Machine-learning estimates, not calculations

Hf2Si(101) deposited on SrSn(010) | ML-estimated r2SCAN+rVV10 | work of interfacial separation 1.3 J/m²
NiSb2(101) deposited on PrOCl(001) | ML-estimated r2SCAN+rVV10 (remark: this method failed a lab check: work of separation) | work of interfacial separation 0.3 J/m²
P-31c Ti3O(0001) on P-3m1 Ta2C(0001) | ML-estimated r2SCAN+rVV10 | work of interfacial separation 5.2 J/m²
YSb(100) deposited on ThRh3(110) | ML-estimated r2SCAN+rVV10 | work of interfacial separation 2.9 J/m²
Hf5Si3(0001) deposited on ZrIr3(100) | ML-estimated r2SCAN+rVV10 | work of interfacial separation 5.3 J/m²
Ti3Al(0001) deposited on Bi2Te3(0001) | ML-estimated r2SCAN+rVV10 (remark: this method failed a lab check: work of separation) | work of interfacial separation 2 J/m²
ZnSe(110) deposited on BiInO3(100) | ML-estimated r2SCAN+rVV10 | work of interfacial separation 1 J/m²
Fm-3m Ag(110) on P3121 Te(10-10) | ML-estimated r2SCAN+rVV10 (remark: this method failed a lab check: work of separation) | work of interfacial separation 1.1 J/m²